# Learned estimates of DFT results for possibly hypothetical materials (not simulated directly)

Task: estimate the ML-r2SCAN meta-GGA result for ruthenium dissolved at low concentration in niobium metal (Nb) in Im-3m.
Answer: enthalpy of solution from the pure element -1.14 eV

Q: What does ML-r2SCAN+rVV10 give for molybdenum dissolved at low concentration in carbon (C) in P63/mmc?
A: The enthalpy of solution from the pure element is 4.74 eV.

Q: What does ML-r2SCAN meta-GGA give for germanium dissolved at low concentration in elemental tin (Sn) in I41/amd?
A: The enthalpy of solution from the pure element is 0.47 eV.

Task: estimate the ML-r2SCAN meta-GGA result for barium dissolved at low concentration in ruthenium metal (Ru) in P63/mmc.
Answer: enthalpy of solution from the pure element 6.11 eV

Task: estimate the ML-r2SCAN meta-GGA result for bismuth dissolved at low concentration in arsenic (As) in P63/mmc.
Answer: enthalpy of solution from the pure element 0.86 eV

Q: What does ML-r2SCAN+rVV10 give for aluminum dissolved at low concentration in elemental antimony (Sb) in R-3m?
A: The enthalpy of solution from the pure element is 0.34 eV.

Task: estimate the ML-r2SCAN meta-GGA result for aluminum dissolved at low concentration in indium metal (In) in I41/amd.
Answer: enthalpy of solution from the pure element 0.52 eV